Within ML-r2SCAN and HSE06, aluminum manganese oxide (Al3MnO7) (Pm) is found to have an optical dielectric constant of 4.41.
Within ML-r²SCAN, the (210) face of TiTa4Al3 intermetallic (I4/mcm) is found to have a surface energy σ of 2.45 J/m2.
RuO2 (110)/single-layer SnS was studied in ML-r2SCAN+rVV10 with HSE06 band edges (remark: this method failed a lab check), where its electron Schottky barrier equals 1.25 eV.
Within ML-r2SCAN+rVV10 with HSE06 band edges, an orthorhombic BaCO3 (001)/cubic GeTe (110) heterostructure is found to have a band offset VBM(film) − VBM(substrate) of -1.95 eV.
Within ML-HSE06 with spin–orbit coupling, the In0.375Ga0.625As0.1875Sb0.8125–In0.375Al0.625Sb heterointerface, strained to InP (001) (remark: this method failed a lab check) is found to have a band offset VBM(first layer) − VBM(second layer) of 0.13 eV.
Within ML-r2SCAN+rVV10 with HSE06 band edges, a rhombohedral InSe (0001)/trigonal SrMg2As2 (0001) heterostructure is found to have a band offset VBM(film) − VBM(substrate) of -1.33 eV.
Pt (110)/single-layer PbI2 was studied in ML-r2SCAN+rVV10 with HSE06 band edges (remark: this method failed a lab check), where its electron Schottky barrier equals 0.70 eV.
Al on Be's site in MgBeSiO4 (Pnma) was studied in ML-HSE (remark: further charges may be stable), where its (+/0) thermodynamic transition level above the valence band edge equals 6.77 eV.